compound	space group	system	functional	remark	result
Si(100) covered by Mo3S4	-	-	ML-r2SCAN with HSE06 band edges	this method failed a lab check	n-type Schottky barrier 0.4 eV
monolayer α-In2Se3 (tetrahedral In down) on Mg(10-10)	-	-	ML-r2SCAN+rVV10	-	unrelaxed W_sep 1.1 J m-2
BiTa3O9	C2/m	Ta vacancy, in the growth that favours it most	ML-r2SCAN with HSE06 band edges	further charges may be stable	defect formation energy with EF halfway between the VBM and CBM 4.3 eV
amorphous Sb52Ti7Se41	-	-	ML-r2SCAN+rVV10	a learned potential made the glass	mass density (ρ) 5.4 g/cc
NaH5P2O6	Cc, no. 9	temp. 300 K	ML-r2SCAN	-	κL (isotopically pure) 1.3 W/m-K
a-GaAsTe (atomic ratio Ga:As:Te = 12:14:74)	-	-	ML-HSE06	a learned potential made the glass	estimated E_gap (excl. tail states) 1.2 eV
Ca3Mg3AlZn3	Pm-3m	-	ML-r2SCAN	-	ħω_p 4.4 eV
a-HfSiO4 with a crystalline HfWC2 overlayer	-	-	ML-r2SCAN	a learned potential made the glass	rigid work of separation 1.3 J m-2
Na2CaO2	P-3m1, no. 164	(10-12) surface	ML-r2SCAN	-	valence band maximum below the vacuum level 3.3 eV
Mg2AlSi	P21/m	-	ML-r2SCAN	without LO-TO splitting	highest-frequency Γ mode without LO–TO splitting 382 1/cm
TiAl-terminated Ti3AlN(001)–Ni(111) interface	-	-	ML-r2SCAN+rVV10	this method failed a lab check	work of interfacial separation per unit area 4.2 J m-2
Zr-terminated CaZrO3(010)–Sb(0001) interface	-	-	ML-r2SCAN+rVV10 with HSE06 band edges	-	n-type Schottky barrier 3.0 eV
Mn3Ir13	Amm2, no. 38	-	ML-r2SCAN	-	enthalpy of formation -0.1 eV per atom
GdMn(SeO3)2F	P-1, no. 2	-	ML-r2SCAN	-	mh* 16 m_0
CsRb5H6	P4_122, no. 91	-	ML-r2SCAN+rVV10	-	estimated Eg 3.0 eV
a-Al–Si–Mg–O (28.6 at.% Al, 7.4 at.% Si, 3.1 at.% Mg and 60.9 at.% O)	-	-	an ML model of a learned potential	-	mass density (ρ) 2.8 g/cc